Q: What does ML-r2SCAN on a learned potential's paths give for migration of the Pt interstitial in orthorhombic NaPt<sub>3</sub>Si<sub>2</sub> (Imma, No. 74) (path: the easiest)?
A: The migration barrier is 0.72 eV.

Task: estimate the ML-r2SCAN+rVV10 result for amorphous Al73La15Y12 oxynitride with 50% N (remark: a learned potential made the glass).
Answer: density (d) 4.06 g/cm^3

Q: What does ML-r2SCAN+rVV10 give for a single Na ↔ Bi site swap in cubic Na<sub>3</sub>BiSe<sub>3</sub> (P2<sub>1</sub>3, No. 198) (charge: 0)?
A: The total energy change on exchanging the positions of two nearby atoms is 0.63 eV.

Task: estimate the ML-r2SCAN result for a neutral vacant Al site in rhombohedral Y<sub>3</sub>Er<sub>2</sub>Al<sub>11</sub>Si<sub>2</sub>Au<sub>4</sub> (R3m, No. 160) (Al-rich).
Answer: E<sub>form</sub> 1.09 eV

Task: estimate the ML-r2SCAN+rVV10 result for I-4m2 KGa3(112) on I4/mmm In(101) (remark: this method failed a lab check).
Answer: work of separation 1.03 J/m2

Task: estimate the ML-r2SCAN result for MnPt2Ni6 (C2/m).
Answer: E<sub>f</sub> -0.15 eV atom⁻¹

Q: What does ML-r2SCAN with HSE06 band edges give for Au3In on Ge(001) (remark: this method failed a lab check)?
A: The n-type SBH is 0.68 eV.

Q: What does ML-r2SCAN+rVV10 with HSE06 band edges give for single-layer SnS contacted by PtTe<sub>2</sub> (remark: this method failed a lab check)?
A: The n-type SBH is 1.15 eV.

Q: What does ML-r2SCAN give for a (0001)-oriented hexagonal Ti<sub>2</sub>MnAl<sub>3</sub> surface (P6<sub>3</sub>/mmc, No. 194)?
A: The surface energy γ is 1.89 J/m2.

Task: estimate the ML-r2SCAN+U result for trigonal Ho<sub>5</sub>Sb(PO<sub>4</sub>)<sub>6</sub> (P-3, No. 147).
Answer: m<sub>h</sub>* 13.4 mₑ

Task: estimate the ML-r2SCAN with HSE06 band edges result for ZrVSi/3C-SiC (001) (remark: this method failed a lab check).
Answer: n-type SBH 0.39 eV

Task: estimate the ML-r2SCAN result for a (001)-oriented tetragonal Hf<sub>4</sub>ZrRh<sub>5</sub> surface (P4/mmm, No. 123).
Answer: electron work function 3.09 eV

Q: What does ML-r2SCAN+rVV10 give for GaH5C5IBr2N (Cm)?
A: The CBM effective mass is 5.2 mₑ.

Q: What does ML-HSE06 give for amorphous tellurium titanium oxynitride (Te<sub>0.91</sub>Ti<sub>0.09</sub>O<sub>1.381</sub>N<sub>0.413</sub>) (remark: a learned potential made the glass)?
A: The predicted bandgap with tail states is 2.72 eV.

Q: What does ML-r2SCAN give for SrNiSn4 (Cmcm)?
A: The predicted bandgap is 0.00 eV.

Q: What does an ML model of a dielectric-dependent hybrid + spin-orbit coupling give for the junction between La<sub>0.5</sub>Y<sub>0.5</sub>Al<sub>0.25</sub>Sc<sub>0.75</sub>O<sub>3</sub> and Ba<sub>0.5</sub>Sr<sub>0.5</sub>TiO<sub>3</sub> on KTa<sub>0.75</sub>Nb<sub>0.25</sub>O<sub>3</sub>(001) (remark: this method failed a lab check)?
A: The conduction band step from La<sub>0.5</sub>Y<sub>0.5</sub>Al<sub>0.25</sub>Sc<sub>0.75</sub>O<sub>3</sub> to Ba<sub>0.5</sub>Sr<sub>0.5</sub>TiO<sub>3</sub> is -2.82 eV.

Task: estimate the ML-r2SCAN result for a (001)-oriented tetragonal Ba<sub>5</sub>O<sub>2</sub>(AsO<sub>4</sub>)<sub>2</sub> surface (P42<sub>1</sub>2, No. 90).
Answer: surface energy γ 0.59 J/m2

Task: estimate the ML-r2SCAN+rVV10 result for a (110)-oriented tetragonal ZrNi<sub>4</sub>Ge<sub>2</sub> surface (P4<sub>2</sub>/mnm, No. 136).
Answer: electron work function 4.33 eV

Task: estimate the ML-r2SCAN+rVV10 result for a (10-14)-oriented rhombohedral ZnInTeI surface (R3m, No. 160).
Answer: surface energy γ 0.29 J/m2

Q: What does ML-HSE06 + spin-orbit coupling give for Si0.9375Ge0.0625/Si0.9375Sn0.0625 on Si0.6875Ge0.3125(001) (remark: this method failed a lab check)?
A: The conduction band step from Si<sub>0.9375</sub>Ge<sub>0.0625</sub> to Si<sub>0.9375</sub>Sn<sub>0.0625</sub> is 0.09 eV.

Task: estimate the ML-r2SCAN result for a single Hf ↔ Zn site swap in hexagonal Hf<sub>2</sub>ZrZn<sub>15</sub>In<sub>6</sub>Rh<sub>12</sub> (P6<sub>3</sub>/mmc, No. 194) (charge: 0).
Answer: total energy change on exchanging the positions of two nearby atoms 0.56 eV

Task: estimate the ML-r2SCAN+rVV10 result for a (10-10)-oriented hexagonal HgTePt<sub>2</sub>S<sub>2</sub> surface (P6/m, No. 175).
Answer: surface energy γ 0.63 J/m2

Task: estimate the ML-r2SCAN result for the (100) surface of Pd8Be7 (Pm-3m).
Answer: surface energy γ 1.90 J/m2

Task: estimate the ML model of the study of adsorption in HSE06+D4 (starting from r2SCAN's structures) result for a (010)-oriented orthorhombic Ca<sub>3</sub>NiCu<sub>2</sub> surface (Pnma, No. 62).
Answer: HSE06-D4 adsorption energy of CO -1.60 eV

Task: estimate the ML-HSE06 + spin-orbit coupling result for the junction between GaAsP (P content 87.5%) and Al<sub>0.125</sub>Ga<sub>0.875</sub>As<sub>0.625</sub>P<sub>0.375</sub> on GaP(001) (remark: this method failed a lab check).
Answer: conduction band step from GaAs<sub>0.125</sub>P<sub>0.875</sub> to Al<sub>0.125</sub>Ga<sub>0.875</sub>As<sub>0.625</sub>P<sub>0.375</sub> -0.07 eV

Q: What does ML-r2SCAN give for a (010)-oriented monoclinic Cu<sub>2</sub>HgSnTeS<sub>3</sub> surface (Cm, No. 8)?
A: The E<sub>ad</sub> of F using r²SCAN is 0.10 eV.

Q: What does ML-r2SCAN give for the (10-10) surface of MgSiN2 (R32)?
A: The surface energy γ is 1.81 J/m2.

Task: estimate the ML-r2SCAN, quasi-harmonic to first order result for monoclinic Y<sub>8</sub>RuZn<sub>2</sub> (C2/m, No. 12).
Answer: average linear CTE at room temperature (r2SCAN) 10.6 ×10⁻⁶ K⁻¹

Task: estimate the ML-HSE06 result for a (010)-oriented monoclinic Cs<sub>4</sub>KS<sub>5</sub> surface (Cm, No. 8) (from the bulk band edges).
Answer: ionization energy 3.51 eV

Q: What does ML-r2SCAN give for rhombohedral K<sub>2</sub>MgZnSe<sub>4</sub>S (R3m, No. 160) (remark: without LO-TO splitting)?
A: The ω<sub>max</sub>(Γ) is 376 cm-1.

Q: What does ML-r2SCAN give for a (110)-oriented monoclinic Ca<sub>2</sub>Pd<sub>2</sub>Sn surface (C2/c, No. 15)?
A: The surface energy γ is 0.92 J/m2.

Task: estimate the ML model of the study of a defect (r2SCAN, against HSE06's band edges) result for Zr on Sc's site in Sc2ZrTaN5 (Cmcm) (remark: further charges may be stable).
Answer: energy of formation of the defect with the Fermi energy at the gap centre, in the growth limit that favours it -0.95 eV